A fitted model's guesses for real and hypothetical materials:

Ca2ZnWO6 (P6_3/m, No. 176) by ML-r2SCAN+U and HSE06 → static dielectric constant 25.1